Machine-learning estimates (not calculations).

crystal & space group & theory & remark & result \\
\hline
In$_{0.5625}$Al$_{0.0625}$Ga$_{0.375}$As–GaSb$_{0.125}$As$_{0.875}$ heterointerface grown on InAs(110) & - & ML-HSE06 + SOC & this method failed a lab check & electron barrier from the first layer into the second 0.0 eV \\
Li$_{2}$HfSe$_{3}$ & C2/m & ML-DFT-r2SCAN & - & electronic permittivity 7.2 \\